CuBSO; ML-estimated thermal conductivity κ; 0.0273 W/(cm K)
Importantly, the ML-estimated total thermal conductivity of LiAg9Se5 is 0.16 W/(m K).
The material of interest, tetragonal Sr2HfO4 (I4/mmm), has an ML-estimated heat conductivity of 2.68 W/(m K).
KCdP has an ML-estimated total thermal conductivity of approximately 4.72 W/(m K).
Note that the room-temperature ML-estimated thermal conductivity of CoSe3Ge is 6.0 W/(m K).
The tabulated ML-estimated thermal conductivity of CaBiPbS3F is 0.0077 W/(cm K).
Using I3Au? Its ML-estimated thermal conductivity is 0.8 W/(m K).
At 300 K, K2ZrTeO6 has an ML-estimated thermal conductivity of 6.8 W/(m K).
It is known that RbY5Zn2O10 has an ML-estimated thermal conductivity of 1.35 W/(m K).